Learned estimates of DFT results for materials that may not exist.

| formula | symmetry | system | theory | remark | result |
|---|---|---|---|---|---|
| magnesium cadmium zinc selenide (MgCd2ZnSe4) | I-4 | substitutional Li on the Mg site (Li_Mg) | an ML model of the study of a defect (r²SCAN+rVV10, against HSE06's band edges, with one trapped carrier's self-interaction removed) | further charges may be stable | defect formation energy at mid-gap under the most favorable growth conditions 0.26 eV |
| wolframite-type MgWO4(−111) covered by RuAl(110) | - | - | ML-r²SCAN+rVV10 with HSE06 band edges | - | φBn 0.91 eV |
| Ca-ended orthorhombic perovskite-type CaSnO3(010) covered by CuPd(110) | - | - | ML-r²SCAN+rVV10 with HSE06 band edges | - | φBn 1.05 eV |
| LaS on Ga2AsP(110) | - | - | ML-DFT (r2SCAN) | - | interface energy E_int 0.58 J m⁻² |
| Fm-3m MgS(100) on Fd-3m Si(110) | - | - | ML-r²SCAN+rVV10 with HSE06 band edges | - | ΔEv (MgS relative to Si) -2.23 eV |
| IrPTe | Pbca | W on P's site | ML-r²SCAN with HSE06 band edges | further charges may be stable | transition level ε(0/1-) measured from the VBM 1.15 eV |
| As2MgSi | I-42d | - | ML-DFT (r2SCAN) | - | static dielectric constant ε0 10.9 |
| interface between crystalline Au3V and SiO2 | - | - | ML-DFT (r2SCAN) | a learned potential made the glass; this method failed a lab check | effective work function 4.65 eV |
| Lu3Si5 on diamond(001) | - | - | ML-DFT (r2SCAN) | - | interface energy E_int 3.57 J m⁻² |
| intermetallic Au3Pd | Fm-3m | neutral Au vacancy defect (Vac_Au), at the Au-rich extreme | ML-DFT (r2SCAN) | - | defect formation energy 0.56 eV |
| GaNi2As2Ir | Cmmm | - | ML-DFT (r2SCAN) | - | shear modulus 56 GPa |
| cerium molybdenum oxide (CeMo2O6) | Pnma | - | ML-r²SCAN+U | - | K0 179 GPa |
| Sr4La20In3Cu9 | Cm | - | ML-DFT (r2SCAN) | - | E_f -0.16 eV per atom |
| tin vanadium oxide (SnV3O9) | P-6c2 | - | ML-hybrid DFT (HSE06) | - | estimated E_gap 0.47 eV |
| AsLu2S | P63/mmc | S vacancy hopping, path: the easiest | ML-r²SCAN on a learned potential's paths | - | barrier height for migration 2.91 eV |
| NiGe/AlGaN2(000-1) interface | - | - | ML-r²SCAN with HSE06 band edges | this method failed a lab check | φBn 1.89 eV |